# Output of a DFT surrogate for real and hypothetical materials (not first-principles results)

formula & symmetry & case & functional & remark & result \\
\hline
Pt3Cr on amorphous ZrO2 & - & - & ML-DFT-r2SCAN & a learned potential made the glass; this method failed a lab check & effective gate work function φm,eff 4.81 eV \\
K3AlAs2 (potassium aluminum arsenide) & P-1 & substitutional Mg impurity at the Al site & ML-r2SCAN+rVV10 with HSE06 band edges & further charges may be stable & (0/-) CTL above the VBM 0.48 eV \\